Task: estimate the ML-r2SCAN+U result for CuCoGaO₄ (copper cobalt gallium oxide) (space group P2₁, No. 4).
Answer: CBM effective mass 4.4 m_0

Task: estimate the ML-r2SCAN+rVV10 result for RbPrSb₂S₇ (space group P2₁/c, No. 14).
Answer: CBM effective mass 1.22 m_0

Q: What does ML-r²SCAN give for TmBN₂ (space group R3̄m, No. 166)?
A: The CBM effective mass is 0.53 m_0.

Task: estimate the ML-r2SCAN+rVV10 result for ZnNiP₂S₆ (space group P2₁/c, No. 14).
Answer: CBM effective mass 9.7 m_0

Q: What does ML-r2SCAN+U give for NiSc₃O₆ (nickel scandium oxide) (space group R3̄, No. 148)?
A: The CBM effective mass is 11.6 m_0.

Q: What does ML-r²SCAN give for ScAl3SiC4 (space group P3m1)?
A: The CBM effective mass is 0.50 m_0.

Task: estimate the ML-r²SCAN result for Sm₂HfPbO₇ (samarium hafnium lead oxide) (space group Fd3̄m, No. 227).
Answer: CBM effective mass 0.50 m_0

Q: What does ML-r²SCAN give for LiZn3(H2AsO4)(AsO4)2 (space group C2/c)?
A: The CBM effective mass is 0.41 m_0.

Q: What does ML-r²SCAN give for KCr₅Se₈ (potassium chromium selenide) (space group C2/m, No. 12)?
A: The CBM effective mass is 1.58 m_0.

Task: estimate the ML-r2SCAN+rVV10 result for Cs₅NpS₆ (cesium neptunium sulfide) (space group C2/m, No. 12).
Answer: CBM effective mass 18.6 m_0

Task: estimate the ML-r²SCAN result for LaP2O6F (space group P-1).
Answer: CBM effective mass 32 m_0

Task: estimate the ML-r2SCAN+rVV10 result for Li₂AgBr₂Cl (space group Cmc2₁, No. 36).
Answer: CBM effective mass 0.46 m_0